Q: What does ML-r2SCAN+rVV10 give for C<sub>22</sub>H<sub>16</sub>F<sub>6</sub>N<sub>4</sub>O<sub>8</sub>S<sub>2</sub>U (P-1, #2)?
A: The formation enthalpy is -0.65 eV/atom.

Task: estimate the ML model of a learned potential result for Te<sub>0.83</sub>Ga<sub>0.1</sub>S<sub>0.07</sub> glass.
Answer: specific mass 5.53 g/cm^3

Q: What does ML-r2SCAN with HSE06 band edges give for the point defect Mg<sub>i</sub> in SrMg<sub>3</sub>H<sub>2</sub>C<sub>5</sub>O<sub>14</sub> (P2<sub>1</sub>/c, #14) (at the chemical potential limit most favorable to the defect) (remark: further charges may be stable)?
A: The defect formation energy with E<sub>F</sub> halfway between the VBM and CBM is 4.46 eV.

Task: estimate the ML-HSE06 hybrid DFT result for SrCdCa<sub>3</sub>As<sub>2</sub>Se<sub>2</sub> (R-3m, #166).
Answer: estimated E<sub>gap</sub> 1.78 eV